ML-r2SCAN gives F5 Na1 Sn1 [C2/c, monoclinic] a bulk modulus B of 34 GPa.
ML-r2SCAN+rVV10 gives Be3 Hg1 Se4 [Pmn2$_{1}$, orthorhombic] a heat of formation of -0.7 eV/atom.
ML-r2SCAN+rVV10 gives Si$_{2}$N$_{2}$O(100) on top of WSe$_{2}$(0001), lattice match 2 (remark: this method failed a lab check) an interface separation energy of 0.2 J m⁻².
ML-r2SCAN+rVV10 gives amorphous Si48Hf26Zr13B13 oxide (remark: a learned potential made the glass) an elastic modulus (E) of 76 GPa.
ML-r2SCAN+rVV10 predicts that Ga9 O5 V3 Zr4 [Pm-3m, cubic] has an estimated E$_{g}$ of 0.0 eV.
ML-r2SCAN with HSE06's shift gives amorphous La-Ti-Al-O (cation ratio La:Ti:Al = 61:22:17) (remark: a learned potential made the glass; this method failed a lab check) an estimated Tauc bandgap E$_{g}$ of 4.8 eV.
ML-r2SCAN+rVV10 predicts that TiIr$_{3}$(100) on top of CaZrO$_{3}$(001) (remark: this method failed a lab check) has an interface separation energy of 2.5 J m⁻².
ML-r2SCAN predicts that Mg48 Ru1 Sn15 [Fmm2, orthorhombic] has a heat of formation of -0.1 eV/atom.
ML-r2SCAN gives Al4 Cu1 Pt3 Sr2 [P-4m2, tetragonal] a bulk modulus B of 98 GPa.
ML-r2SCAN+rVV10 with HSE06 band edges gives an Ag(100)/RbNdO$_{2}$(10-14) Schottky contact (remark: this method failed a lab check; 4f levels left out) a φ$_{Bn}$ of 2.3 eV.
an ML model of the study of adsorption in HSE06 (starting from r2SCAN's structures) predicts that the (211) Ca1 O6 Pd2 Sr1 surface [Fm-3m, cubic] has a hybrid-DFT (HSE06) adsorption energy for *O of 2.1 eV.
ML-r2SCAN on a learned potential's paths predicts that O migration by the interstitial mechanism in Pt3GaO8 [R-3m] (path: the easiest) has a diffusion barrier of 1.1 eV.